Machine-learning estimates, not calculations

Calculations on a lanthanum–carbon defect pair (LaZr–CHf) in HfZrO$_4$ (Pc) (alloy in an ordered configuration) with ML-HSE06 yield a binding energy of the complex for Fermi level at the host's own trapped hole's level (positive means attraction) of 0.86 eV.
With ML-estimated HSE06, we obtain for a fluorine–titanium defect pair (F$_{i}$–Ti$_{Ge}$) in α-quartz GeO$_2$ a binding energy of the complex for neutral defects (positive means attraction) of 0.46 eV.
With estimated r²SCAN, we obtain for diffusion of carbon-site sulfur via carbon vacancies in diamond-cubic C (2+ charge state) a migration barrier of 8.03 eV.
Calculations on a potassium–iodine defect pair (K$_{i}$–I$_{O}$) in cubic Sc$_2$O$_3$ (Ia$\bar{3}$) with ML-HSE06 yield a binding energy of the complex for I$_{O}^{2+}$ + K$_{i}^{+}$ → (I$_{O}$-K$_{i}$)$^{3+}$ (positive means attraction) of -0.27 eV.
Calculations on a copper–germanium defect pair (Cu$_{i}$–Ge$_{Si}$) in α-quartz SiO$_2$ with surrogate HSE06 (remark: shallow levels aren't counted) yield a (−/+) transition level above the valence band of 5.02 eV.
With estimated HSE06, we obtain for a niobium–beryllium defect pair (NbMo–BeMo) in 2H-MoS$_2$ a binding energy of the complex for Be$_{Mo}^{-}$ + Nb$_{Mo}^{-}$ → (Be$_{Mo}$-Nb$_{Mo}$)$^{2-}$ (positive means attraction) of -0.27 eV.
With surrogate HSE06, we obtain for an iron–fluorine defect pair (Fe$_{i}$–F$_{i}$) in zinc-blende SiGe (alloy in an ordered configuration) a binding energy of the complex for F$_{i}^{-}$ + Fe$_{i}^{0}$ → (F$_{i}$-Fe$_{i}$)$^{-}$ (positive means attraction) of 0.29 eV.
Calculations on a potassium–silicon defect pair (K$_{i}$–Si$_{F}$) in CaF$_2$ (Fm$\bar{3}$m) with ML-estimated HSE06 (remark: shallow levels aren't counted) yield a (−/0) acceptor level above the valence band of 6.14 eV.
With estimated HSE06, we obtain for As on Hf's site next to Si on Hf's site in monoclinic HfO2 (P21/c) a binding energy of the complex for As$_{Hf}^{3-}$ + Si$_{Hf}^{-}$ → (As$_{Hf}$-Si$_{Hf}$)$^{4-}$ (positive means attraction) of 0.16 eV.
Calculations on a vacancy–beryllium defect pair (VO–BeLa) in rhombohedral perovskite LaAlO$_3$ with estimated HSE06 yield a binding energy of the complex for Be$_{La}^{-}$ + Vac$_{O}^{0}$ → (Be$_{La}$-Vac$_{O}$)$^{-}$ (positive means attraction) of 0.25 eV.
Calculations on an oxygen–silver defect pair (OC–AgC) in 4H-SiC with ML-HSE06 yield a binding energy of the complex for Ag$_{C}^{-}$ + O$_{C}^{+}$ → (Ag$_{C}$-O$_{C}$)$^{0}$ (positive means attraction) of 2.75 eV.
With surrogate HSE06, we obtain for a nickel–zirconium defect pair (Ni$_{i}$–Zr$_{W}$) in 2H-WS$_2$ (remark: shallow levels aren't counted) a (−/0) acceptor level above the valence band of 0.26 eV.